Machine-learning estimates, not calculations

Crystal	Method	Remark	Result
P42/mnm MoO2(101) on R-3m SrSn2As2(0001)	estimated r²SCAN+rVV10	-	work per unit area to separate the interface into two free surfaces 0.8 J/m^2
Fm-3m Rb2S(110) on R-3 BiI3(01-12)	estimated r²SCAN+rVV10	-	work per unit area to separate the interface into two free surfaces 0.7 J/m^2
Pm-3m ZrRu(110) on P21/c LaTaO4(001)	estimated r²SCAN+rVV10	this method failed a lab check: work of separation	work per unit area to separate the interface into two free surfaces 1.6 J/m^2
monoclinic zirconium tritelluride (001)/cubic barium zirconate (100) interface	estimated r²SCAN+rVV10	this method failed a lab check: work of separation	work per unit area to separate the interface into two free surfaces 0.5 J/m^2
rhombohedral PdCoO2 (0001)/tetragonal silver gallium sulfide (103) interface	estimated r²SCAN+rVV10	this method failed a lab check: work of separation	work per unit area to separate the interface into two free surfaces 2.6 J/m^2
B2 SmRh (111)/tetragonal praseodymium oxyiodide (001) interface	estimated r²SCAN+rVV10	this method failed a lab check: work of separation	work per unit area to separate the interface into two free surfaces 0.5 J/m^2
interface between indium (101) and molybdenum disilicide (001) (molybdenum disilicide type)	estimated r²SCAN+rVV10	this method has passed no lab check, and failed one on pairs that react	reversible work per unit area to separate the interface into two free surfaces 1.7 J/m^2
Pm-3m Sc3InN(100) on Pm-3m CsPbCl3(100)	estimated r²SCAN+rVV10	this method failed a lab check: work of separation	work per unit area to separate the interface into two free surfaces 1.4 J/m^2
tetragonal Y2BiO2 (001)/tetragonal SrGa4 (112) interface	estimated r²SCAN+rVV10	-	work per unit area to separate the interface into two free surfaces 1.7 J/m^2
tetragonal Mo3B2 (110)/hexagonal zirconium (0001) interface	estimated r²SCAN+rVV10	-	work per unit area to separate the interface into two free surfaces 5.9 J/m^2
hexagonal LaGa2 (10-12)/rock-salt ThGe (100) interface	estimated r²SCAN+rVV10	-	work per unit area to separate the interface into two free surfaces 1.7 J/m^2
cubic SrMg (110)/face-centered cubic lead (100) interface	estimated r²SCAN+rVV10	-	work per unit area to separate the interface into two free surfaces 1.3 J/m^2
Mo(110) on SnO(001) (litharge structure)	estimated r²SCAN+rVV10	this method failed a lab check: a work of adhesion's change between two substrates	reversible work per unit area to separate the interface into two free surfaces 1.7 J/m^2
face-centered cubic thorium (110)/CrB-type nickel monoboride (110) interface	estimated r²SCAN+rVV10	-	work per unit area to separate the interface into two free surfaces 3.6 J/m^2
hexagonal magnesium (0001)/tetragonal tin (100) interface	estimated r²SCAN+rVV10	-	work per unit area to separate the interface into two free surfaces 1.2 J/m^2
Pm-3n Nb3Pt(111) on P-3m1 MgCl2(0001)	estimated r²SCAN+rVV10	this method failed a lab check: work of separation	work per unit area to separate the interface into two free surfaces 0.4 J/m^2